All results below come from a machine-learned surrogate that estimates what the named method would give; none is a calculation or measurement. Some random noise has been added.

Entry for ML MoSe₂ with an added C atom on top of the layer sitting right next to an empty Mo lattice site: ML-estimated HSE06 binding energy (separated minus paired, all defects neutral) = 2.6 eV.
For a complex of Mn at an interstitial site and Nb at an interstitial site in zinc blende CdTe, the binding energy (positive if they attract) (between neutral defects) at the ML-estimated HSE06 level of theory is 3.3 eV.
If ML-estimated HSE06 is used for the Co_i–O_i center in GaP, the resulting binding energy E_b (energy cost of separating the pair) for neutral pair from neutral constituents is about 1.4 eV.
The ML-estimated HSE06 binding energy (positive if they attract) (between neutral defects) for Ti_Sn–Bᵢ in α-stannous oxide (P4/nmm) is about 0.05 eV.
Method: ML-estimated HSE06; property: binding energy (positive if they attract) (between neutral defects); structure: the cobalt-cobalt pair (Coᵢ–Coᵢ) in cubic boron arsenide (F4̄3m); value: about 1.2 eV.
If ML-estimated HSE06 is used for Sc on Sn's site next to interstitial Co in rutile SnO2 (P42/mnm), the resulting binding energy of the complex (neutral defects, energy released on pairing) is 2.98 eV.
Result for a N–C defect pair (N_i–C_i) in zinc-blende SiC, ML-estimated HSE06 level, E_b (neutral defects, > 0 is attractive): 2.2 eV.
The short answer is that the ML-estimated HSE06 binding energy (energy cost of separating the pair) for neutral pair from neutral constituents for a selenium substitutional on nitrogen paired with a copper interstitial defect in BN (boron nitride) (F-43m) is 0.75 eV.
The ML-estimated HSE06 prediction for the binding energy (positive if bound) for neutral pair from neutral constituents of the scandium-fluorine pair (Sc_Zr–F_i) in zircon (O4SiZr) is about 0.94 eV.
As for a tellurium–tellurium defect pair (Te$_{O}$–Te$_{O}$) in rutile germanium dioxide (P4$_2$/mnm, tetragonal), the pairing energy (positive if bound) for neutral pair from neutral constituents with ML-estimated HSE06 comes out at 0.3 eV.
For the association energy (positive means attraction) for neutral defects of B on La's site next to interstitial Ag in rhombohedral LaAlO3 (R-3c), ML-estimated HSE06 yields 4.76 eV.
Using ML-estimated HSE06, we find that the association energy (> 0 is attractive) for neutral defects for Bi on O's site next to interstitial Zr in Si2N2O (Cmc21) is 4.4 eV.
The ML-estimated HSE06 number for the E_bind (neutral defects, energy released on pairing) of the complex formed by a Pd atom occupying a Ga lattice site and a vanadium interstitial in beta-gallium(III) oxide is 2.8 eV.
With the ML-estimated HSE06 functional, the association energy (neutral pair from neutral constituents, energy released on pairing) for the O interstitial adjacent to an Al-on-Cd substitution in zinc-blende CdTe works out to 2.4 eV.
Method: ML-estimated HSE06; property: binding energy Eb for neutral defects (positive = bound); structure: Mo on Ga's site next to Sn on Ga's site in β-Ga2O3 (C2/m); value: 0.1 eV.
If ML-estimated HSE06 is used for a P substitutional on As adjacent to the C interstitial (P_As–Cᵢ) in CuAu-I ordered In₀.₅Ga₀.₅As (alloy in an ordered configuration), the resulting pair binding energy (positive means attraction) for neutral pair from neutral constituents is 0.7 eV.
Note on an added Fe atom on top of the layer and one O atom in place of a host Se atom side by side in ML MoSe₂: defect-pair binding energy (all species neutral, positive for attraction) with ML-estimated HSE06 is about 0.2 eV.
